Estimated by a model fitted to DFT

[estimated HSE06] rutile SnO2 [P42/mnm], extra, interstitial C atom beside the Sn vacancy: fixed-charge binding energy for v_Sn(-1) + C_i(+2) → v_Sn–C_i(+1) = 6.01 eV
[estimated HSE06] zinc-blende BAs, Hf_B-Se_As complex: binding energy (Fermi level at the conduction band's bottom) = 1.1 eV
[ML-HSE06] HfZrO4 [Pc], vacant Hf site paired with a vacant Hf site, an ordered alloy (remark: shallow levels aren't counted): E(-1/-2) − E_VBM = 1.6 eV
[ML-HSE06] anatase (TiO2), nearest-neighbour configuration of F occupying one O site and substitutional Li on the Ti site (remark: shallow levels aren't counted): ε(+1/0) above the valence band maximum = 1.19 eV